Machine-learning estimates, not calculations

Within estimated r²SCAN+rVV10, cubic LuMg(111)/fcc Al(111) is found to have a work of separation of 2.22 J/m². Within estimated r²SCAN+rVV10, tetragonal Sr₄P₂O(001)/α-AlAsO₄(101̄2) is found to have a work of separation of 2.63 J/m². Within estimated r²SCAN+rVV10, fcc Pb(111)/hexagonal LaZn₅(0001) is found to have a work of separation of 1.68 J/m². tetragonal Nb₂₁S₈(100)/tetragonal Mn₂Au(001) was studied in estimated r²SCAN+rVV10, where its work of separation equals 3.09 J/m². Within estimated r²SCAN+rVV10, Pnma NiSi(001) on I4/mmm Na2HgO2(001) (remark: this method failed a lab check: work of separation) is found to have a work of separation of 2.22 J/m². hexagonal MoTe₂(0001)/chalcopyrite AgInTe₂(110) was studied in estimated r²SCAN+rVV10, where its work of separation equals 0.23 J/m². Within estimated r²SCAN+rVV10, rhombohedral Sb(011̄5)/tetragonal Ta₂Ni(110) is found to have a work of separation of 3.16 J/m². cubic RuGe(100)/tetragonal Ca₄Sb₂O(001) was studied in estimated r²SCAN+rVV10, where its work of separation equals 2.05 J/m². Pm-3m Cu3Au(111) on P-6c2 BaTiSi3O9(0001) was studied in estimated r²SCAN+rVV10 (remark: this method failed a lab check: work of separation), where its work of separation equals 0.98 J/m². Within estimated r²SCAN+rVV10, cubic CsPbCl₃(100)/orthorhombic FeP₂(101) is found to have a work of separation of 0.64 J/m². Within estimated r²SCAN+rVV10, Pna21 ZnSiN2(010) on P-3m1 Rb2PtC2(10-10) is found to have a work of separation of 0.71 J/m². Within estimated r²SCAN+rVV10, trigonal Pd₃P₂S₈(0001)/rhombohedral CrGeTe₃(0001) is found to have a work of separation of 0.16 J/m². orthorhombic Nb₃B₄(001)/cubic Nb₃Al₂C(100) was studied in estimated r²SCAN+rVV10, where its work of separation equals 4.91 J/m². fluorite-type PtIn₂(111)/Heusler Co₂MnGe(110) was studied in estimated r²SCAN+rVV10, where its work of separation equals 2.2 J/m². tetragonal HfO₂(100)/orthorhombic ScAlO₃(001) was studied in estimated r²SCAN+rVV10, where its work of separation equals 2.36 J/m². P4/mmm MnPt(110) on P-62m CaAgP(10-10) was studied in estimated r²SCAN+rVV10 (remark: this method failed a lab check: work of separation), where its work of separation equals 2.47 J/m². AgMg(110)/Y-terminated YB₂(0001) was studied in estimated r²SCAN+rVV10 (remark: this method has passed no lab check, and failed one on pairs that react), where its work of separation equals 1.91 J/m². Within estimated r²SCAN+rVV10, Fm-3m Ag(110) on P-1 Nb2Se9(001) (remark: this method failed a lab check: work of separation) is found to have a work of separation of 0.83 J/m². tetragonal Mo₅Ge₃(110)/NaTl-type LiGa(110) was studied in estimated r²SCAN+rVV10, where its work of separation equals 2.46 J/m². P63/mmc Be(10-11) on Fm-3m NaBr(110) was studied in estimated r²SCAN+rVV10 (remark: this method failed a lab check: work of separation), where its work of separation equals 0.38 J/m². bcc Cs(100)/CsCl-type TmTl(111) was studied in estimated r²SCAN+rVV10, where its work of separation equals 0.83 J/m². Within estimated r²SCAN+rVV10, Fm-3m Cu(111) on Fm-3m K2O(110) (remark: this method failed a lab check: work of separation) is found to have a work of separation of 0.97 J/m². P-3m1 Co2AlSi2(0001) on P41212 Ti5Si4(100) was studied in estimated r²SCAN+rVV10, where its work of separation equals 3.5 J/m². Within estimated r²SCAN+rVV10, cubic ZrC(100)/zinc-blende ZnTe(100) (remark: this method failed a lab check: work of separation) is found to have a work of separation of 0.86 J/m². Within estimated r²SCAN+rVV10, δ-Ni₂Si(101)/cubic Ir(110) is found to have a work of separation of 5.12 J/m². Within estimated r²SCAN+rVV10, hexagonal Ti₂AlC(0001)/antifluorite K₂S(110) (remark: this method failed a lab check: work of separation) is found to have a work of separation of 1.25 J/m². orthorhombic ZrSi(001)/orthorhombic NiSi(011) was studied in estimated r²SCAN+rVV10, where its work of separation equals 2.98 J/m². Within estimated r²SCAN+rVV10, orthorhombic BaAg₂(112)/tetragonal Sn(100) is found to have a work of separation of 1.31 J/m². Within estimated r²SCAN+rVV10, orthorhombic Pd₃B(001)/double perovskite Ca₃WO₆(010) (remark: this method failed a lab check: work of separation) is found to have a work of separation of 1.82 J/m². Within estimated r²SCAN+rVV10, tetragonal NbPd₃(112)/WC-type ZrTe(101̄1) is found to have a work of separation of 2.83 J/m². Within estimated r²SCAN+rVV10, P-6m2 ZrTe(11-20) on R-3m TlErS2(0001) (remark: this method failed a lab check: work of separation) is found to have a work of separation of 0.75 J/m². cubic BaSe(100)/tetragonal CaMoO₄(101) was studied in estimated r²SCAN+rVV10, where its work of separation equals 0.77 J/m².